Estimates, from a fitted model

compound | ML-estimated Debye characteristic temperature [kelvins]
O1 Rh2 Ru4 is 440
Ga1 Rh1 Y1 is 250
Ag1 Co1 (R3̄m, no. 166) is 280
As4 Na1 O12 Pr1 (P2₁/c, no. 14) is 390
As2 Ca1 Sc2 is 340
ScAl2Ni5 (I4/mmm) is 450
Br1 La3 O11 Se2 is 340
Au₀.₆₃Pd₀.₃₇Te₂ is 180
Ti5Sn2Pt0.8Tl0.2 is 310
Cs1 Cu1 P1 Te3 (Pnma, no. 62) is 140
CaAuGe3 is 250
Nd₀.₂₅₅Tb₀.₀₄₅TaS₂ (P6₃/mmc, no. 194) is 310
Mg3Zn6P8Mo is 370
La₃Ni₂B₁.₉₆C₀.₀₄N₂.₉ is 320
Bi2 Mg1 N2 Ti1 is 220
S2 Te3 is 160